# A fitted model's guesses for real and hypothetical materials (not calculations)

ML-r2SCAN run on Ba₂Ca₃HfZn₁₂Ge₆ [C2] finished: mean sound speed = 2.80 km/s
ML-r2SCAN run on Y₈Pd₂In [C2/m] finished: reflectance (550 nm) = 53.9 %